K3CaAgSnSeBr7 (Cm)
functional: ML-r²SCAN+rVV10 shifted to the HSE06 gap
direct optical absorption onset E_onset at 10 μm⁻¹: 1.33 eV

ZnMn3TeO10 (P4_2nm)
functional: ML-r²SCAN+U shifted to the HSE06 gap
direct optical absorption onset E_onset at 10 μm⁻¹: 2.48 eV

KHg2RbBr4 (P1)
functional: ML-r²SCAN+rVV10 shifted to the HSE06 gap
direct optical absorption onset E_onset at 10 μm⁻¹: 3.66 eV

Rb2Gd2S3F2 (C2/m)
functional: ML-r²SCAN+rVV10 shifted to the HSE06 gap
direct optical absorption onset E_onset at 10 μm⁻¹: 4.12 eV

LaAl2PBr6 (Ccce)
functional: ML-r²SCAN+rVV10 shifted to the HSE06 gap
direct optical absorption onset E_onset at 10 μm⁻¹: 4.26 eV

RbGa2B3O8 (Pnma)
functional: ML-r²SCAN shifted to the HSE06 gap
direct optical absorption onset E_onset at 10 μm⁻¹: 7.59 eV

NaAgF2 (P-1)
functional: ML-r²SCAN+rVV10 shifted to the HSE06 gap
direct optical absorption onset E_onset at 10 μm⁻¹: 5.29 eV

K3NaZr2O8 (C2/m)
functional: ML-r²SCAN shifted to the HSE06 gap
direct optical absorption onset E_onset at 10 μm⁻¹: 6.38 eV